A fitted model's guesses (not simulated directly).

ML-DFT-r2SCAN run on chi-phase Mo5Re24, (100) face finished: electron work function = 4.62 eV
ML-DFT-HSE06 run on N13H17FO2 in C2, monoclinic finished: predicted Eg = 3.74 eV
ML-HSE06+SOC run on In0.8125Ga0.1875As/CdS0.0625Se0.9375 on GaSb(001) (remark: this method failed a lab check) finished: valence band lineup (first layer measured from the second layer) = 0.84 eV
ML-r2SCAN with HSE06 band edges run on ScRh3/β-Ga2O3(-201) interface (remark: this method failed a lab check) finished: n-type SBH = -0.12 eV
ML-r2SCAN+rVV10 with HSE06 band edges run on Zn(0001) bonded to BaWO4(001) finished: n-type SBH = 2.00 eV
ML-r2SCAN+rVV10 run on amorphous N51Mg33Si16 oxynitride with 83% N (remark: a learned potential made the glass) finished: density (d) = 3.02 g/cc
an ML model of a learned potential run on glassy 69SiO2-17Al2O3-8.2TiO2-5.8MgO (mol%) finished: mass per unit volume = 2.39 g/cc
ML-PBEsol+SOC run on TaZr7 in P4/mmm, tetragonal finished: room-temperature resistivity = 61 micro-ohm cm
ML-DFT-r2SCAN run on Ba2ZrAg4Sn2O10 in C2/c, monoclinic finished: CBM effective mass = 0.46 m₀
ML-DFT-r2SCAN run on Li6UO6 in R-3m finished: CBM effective mass = 23.0 m₀
ML-DFT-r2SCAN run on LuCrCoSi2 in P4/nmm, tetragonal, (100) face finished: electron work function = 4.20 eV
ML-DFT-r2SCAN run on Ti3MnFe2 in P4/mmm, tetragonal, (100) face finished: surface energy γ = 2.34 J m⁻²
ML-PBEsol+SOC run on ScAlGa4Sn2Pt22 in C2 finished: room-temperature resistivity = 55 micro-ohm cm
ML-r2SCAN+rVV10 run on glassy 51SiO2-19TiO2-15CaO-15WO3 (mol%) (remark: a learned potential made the glass) finished: density (d) = 3.33 g/cc
ML-r2SCAN+rVV10 run on La5Sn3Se in P63/mcm, (11-20) surface finished: electron work function = 3.42 eV
ML-r2SCAN+rVV10 run on bilayer ScAgP2Te6 (remark: this method failed a lab check) finished: work of separation = 0.283 J m⁻²
ML-GW (G₀W₀@HSE06) run on Be3CoSe4 in I-42m, tetragonal finished: predicted Eg = 3.22 eV
ML-r2SCAN+rVV10 run on ZnSiAs2(110) [I-42d]/MgSiAs2(100) [I-42d] interface (remark: this method failed a lab check) finished: work of separation = 0.97 J m⁻²
ML-RPBE run on Al24Sn3AsW9 in C2, (001) surface finished: Ead of S using RPBE = -1.59 eV
ML-DFT-r2SCAN run on HfW in Pm-3m, cubic, (100) face finished: electron work function = 3.67 eV
ML-DFT-r2SCAN run on Zr5Pd4Zn in P4/mmm finished: bulk modulus B = 139 GPa
an ML model of a learned potential run on amorphous S74Y14Ta12 oxynitride with 20% N finished: mass per unit volume = 3.88 g/cc
ML-vdW-DF-cx run on Nb3S2 in I4/mmm, tetragonal finished: predicted Eg = 0.00 eV
ML-r2SCAN+U run on TiPa2SnO8 in Cmmm finished: mh* = 1.59 m₀
ML-r2SCAN and r2SCAN+rVV10 run on Na8Ga8Sb3As9 in P1, triclinic finished: static relative permittivity = 17.1
ML-DFT-r2SCAN run on Pb3Sr on amorphous ZrO2 (remark: a learned potential made the glass) finished: work per unit area to separate the interface without relaxation = 1.44 J m⁻²
ML-DFT-r2SCAN run on LaCuIn in Pnma finished: plasma energy = 2.72 eV
ML-DFT-r2SCAN run on SrCd4O5 in I4/m finished: isotopically pure average lattice thermal conductivity at 300 K (r2SCAN, BTE) = 4.9 W/mK
ML-DFT-r2SCAN run on Mn2ZnCrFe2W3 in R-3m, rhombohedral, (0001) face finished: surface energy γ = 2.49 J m⁻²
ML-DFT-r2SCAN run on HfVO4F in C2/m, monoclinic finished: mh* = 4.3 m₀
ML-DFT-r2SCAN run on BaGa2As2 in C2, monoclinic (remark: without LO-TO splitting) finished: highest optical phonon frequency at Γ = 255 cm^-1
ML-DFT-r2SCAN run on Ba2CuZn2P3 in P6_3/mmc, hexagonal finished: isotopically pure average lattice thermal conductivity at 300 K (r2SCAN, BTE) = 3.8 W/mK